| compound | functional | remark | interface separation energy [J m-2] |
|---|---|---|---|
| film of cubic YPd3 (100) on monoclinic As2S3 (010) | ML-r2SCAN+rVV10 | this method failed a lab check | 1.95 |
| film of orthorhombic ZrSi2 (010) on tetragonal Li2CN2 (100) | ML-r2SCAN+rVV10 | this method failed a lab check | 0.90 |
| film of tetragonal CdSnP2 (101) on cubic Cu3NbS4 (110), fit 3 | ML-r2SCAN+rVV10 | this method failed a lab check | 0.84 |
| film of cubic Ar (100) on rhombohedral LiCoO2 (10-14) | ML-r2SCAN+rVV10 | this method failed a lab check | 0.15 |
| film of cubic BeSe (110) on cubic Cu (111) | ML-r2SCAN+rVV10 | this method failed a lab check | 1.17 |
| film of hexagonal VB2 (10-11) on cubic Li2O (111) | ML-r2SCAN+rVV10 | this method failed a lab check | 0.60 |
| film of trigonal Sb2Te (0001) on hexagonal Si3N4 (0001) | ML-r2SCAN+rVV10 | this method failed a lab check | 1.01 |
| Cmcm TiSi2(010) on P4/mbm Nb3Si2(110) | ML-r2SCAN+rVV10 | this method failed a lab check | 4.26 |
| film of tetragonal SrMoO4 (001) on cubic CuI (110) | ML-r2SCAN+rVV10 | this method failed a lab check | 0.27 |
| Pm-3m TmTl(100) on C2/c Y2MoO6(100) | ML-r2SCAN+rVV10 | this method failed a lab check | 3.37 |
| Pm-3n Nb3Te(110) on Fd-3m LaPt2(100) | ML-r2SCAN+rVV10 | this method failed a lab check | 3.78 |
| Pnma NiSi(001) on I4/mmm Ba2ZnN2(001) | ML-r2SCAN+rVV10 | this method failed a lab check | 1.86 |
| F-43m CdSe(110) on P42/mnm MgF2(100) | ML-r2SCAN+rVV10 | this method failed a lab check | 0.32 |
| film of cubic Mo (100) on hexagonal Be (0001), fit 2 | ML-r2SCAN+rVV10 | this method failed a lab check | 4.26 |
| I4/m Ti5Te4(110) on I4/mcm BaTe2(100) | ML-r2SCAN+rVV10 | this method failed a lab check | 0.62 |
| film of hexagonal ScAl3C3 (0001) on cubic SrTiO3 (100), fit 2 | ML-r2SCAN+rVV10 | this method failed a lab check | 2.30 |